Machine-learning estimates, not calculations

cubic lanthanum tristannide (110) on top of cubic Ta$_3$Al$_2$C (100) / ML-r2SCAN+rVV10 / ideal work of separation (W$_{sep}$) 2.57 J/m2
cubic SrHg (111) on top of cubic cobalt disilicide (111) / ML-r2SCAN+rVV10 / ideal work of separation (W$_{sep}$) 1.76 J/m2
Cmmm Ta5B6(010) on I4/mmm TiAl3(112) / ML-r2SCAN+rVV10 / ideal work of separation (W$_{sep}$) 5.12 J/m2
iron (110) coating on dimolybdenum nitride (101) / ML-r2SCAN+rVV10 (remark: this method has passed no lab check, and failed one on pairs that react) / separation work 3.93 J/m2
P-4m2 InGaP2(112) [zincblende (110)] on R-3m RbTmO2(10-11) / ML-r2SCAN+rVV10 / ideal work of separation (W$_{sep}$) 0.78 J/m2
P21212 Pd7Se4(100) on P42/nmc HfO2(001) / ML-r2SCAN+rVV10 (remark: this method failed a lab check: work of separation) / ideal work of separation (W$_{sep}$) 0.86 J/m2
monoclinic Ir$_4$Si$_5$ (100) on top of rhombohedral barium titanate (11$\bar{2}$0) / ML-r2SCAN+rVV10 (remark: this method failed a lab check: work of separation) / ideal work of separation (W$_{sep}$) 0.99 J/m2
F-43m ZnSe(110) on F-43m ScPtSb(110) / ML-r2SCAN+rVV10 / ideal work of separation (W$_{sep}$) 0.89 J/m2